Surrogate-model predictions

monoclinic HfO2, Na_Hf-H_i complex
functional: surrogate HSE06
remark: shallow levels aren't counted
transition level for 0/-2 relative to the VBM: 1.4 eV

rutile GeO2 (P42/mnm), complex of F on the O sublattice and Na at a site normally held by Ge at nearest-neighbour separation
functional: ML-HSE06
binding energy (positive if they attract) (F_O(+1) + Na_Ge(-2) → F_O–Na_Ge(-1)): 1.83 eV